According to ML-r²SCAN, CaB2 [P6/mmm] has an electrical resistivity at 300 K of 18.8 uOhm cm.
At the ML-r²SCAN level, Hf2ZrC3 [P-3m1, trigonal] shows an electrical resistivity at 300 K of 14.0 uOhm cm.
At the ML-GGA-PBEsol level, LaIn7Ge11Pd5Rh2 [P-3m1, trigonal] shows an electrical resistivity at 300 K of 40.9 uOhm cm.
At the ML-PBEsol + SOC level, NbMg2 [P6/mmm, hexagonal] shows an electrical resistivity at 300 K of 21.2 uOhm cm.
According to ML-r²SCAN, Nd4As3Te [Cmmm, orthorhombic] has an electrical resistivity at 300 K of 22.8 uOhm cm.
According to ML-r²SCAN, Zr3Cu [Pm-3m, cubic] has an electrical resistivity at 300 K of 58 uOhm cm.
At the ML-GGA-PBEsol level, Ba8Sc5Sb4 [P4/mmm, tetragonal] shows an electrical resistivity at 300 K of 145 uOhm cm.
At the ML-r²SCAN level, Ba6LaAlSn4Pb [P-62m] shows an electrical resistivity at 300 K of 136 uOhm cm.
According to ML-r²SCAN, Ti2Mo3Si4 [P21/c, monoclinic] has an electrical resistivity at 300 K of 61 uOhm cm.
At the ML-r²SCAN level, Ca2Rh5B4 [Fmmm, orthorhombic] shows an electrical resistivity at 300 K of 45.1 uOhm cm.
According to ML-PBEsol + SOC, Ti4IrGa [C2/m] has an electrical resistivity at 300 K of 48 uOhm cm.
At the ML-r²SCAN level, La3Cu4Ir2Rh4 [Pmc21] shows an electrical resistivity at 300 K of 66 uOhm cm.
At the ML-r²SCAN level, Co2BMo2Pd [Cm, monoclinic] shows an electrical resistivity at 300 K of 67 uOhm cm.
At the ML-r²SCAN level, SeTc2Si [P4/mmm, tetragonal] shows an electrical resistivity at 300 K of 21.2 uOhm cm.
At the ML-PBEsol + SOC level, La2Cr2Ga3Bi2 [P4/mmm, tetragonal] shows an electrical resistivity at 300 K of 89 uOhm cm.
At the ML-GGA-PBEsol level, Fe2RhPd [I4/mmm, tetragonal] shows an electrical resistivity at 300 K of 5.4 uOhm cm.